crystal, symmetry, functional, remark, ω_max(Γ) [cm-1]
Ge₂ZnS₃, "Cc, monoclinic", ML-r2SCAN, without LO-TO splitting, 342
Cs3AgTe, P4/nmm, ML-r²SCAN+rVV10, without LO-TO splitting, 130
FeGe₂O₄, "P4₁22, tetragonal", ML-r²SCAN+U, without LO-TO splitting, 698
Ag5AsS4, Cmc21, ML-r2SCAN, without LO-TO splitting, 358
Na₂Si₂Se₅, "Cmcm, orthorhombic", ML-r²SCAN+rVV10, without LO-TO splitting, 501
Cs2CoSe2, Ibam, ML-r²SCAN+rVV10, without LO-TO splitting, 229
NiTa2O6, P321, ML-r²SCAN+U, without LO-TO splitting, 891
NaCaGaTe3, Cm, ML-r²SCAN+rVV10, without LO-TO splitting, 241
Ca2AlPaO6, P21/c, ML-r2SCAN, without LO-TO splitting, 759
Na₃PrMn₈As₃, "P1, triclinic", ML-r2SCAN, without LO-TO splitting, 262
LiCa₂Mg₂AlN₄, "P-1, triclinic", ML-r2SCAN, without LO-TO splitting, 711
SbClF₂, "Ama2, orthorhombic", ML-HSEsol, without LO-TO splitting, 536
Mg3Al2ZnSe7, Cm, ML-r²SCAN+rVV10, without LO-TO splitting, 406
CaHf(SO4)3, R3c, ML-r2SCAN, without LO-TO splitting, 1344
CdCN₃H₆I₃, "C2/c, monoclinic", ML-r²SCAN+rVV10, without LO-TO splitting, 3663
GeCdTi2O6, Fm-3m, ML-HSE06, without LO-TO splitting, 746
K2Y2O7, C2/c, ML-r2SCAN, without LO-TO splitting, 996
Ba2PtH4, I4/mmm, ML-r²SCAN+rVV10, without LO-TO splitting, 1669
Tl2GeS3, Imm2, ML-r2SCAN, without LO-TO splitting, 411
Sr₂MoO₅, "I4mm, tetragonal", ML-r2SCAN, without LO-TO splitting, 909
CuGa2O4, C2/m, ML-r²SCAN+U, without LO-TO splitting, 723
LiCu₃Re₆Te₃Se₆S₂, "R-3c, rhombohedral", ML-r2SCAN, without LO-TO splitting, 403
VO2, P31m, ML-HSE06, without LO-TO splitting, 857
Na₉Be₃Sc₁₀O₂₁(ScO₃), "R3, rhombohedral", ML-r2SCAN, without LO-TO splitting, 850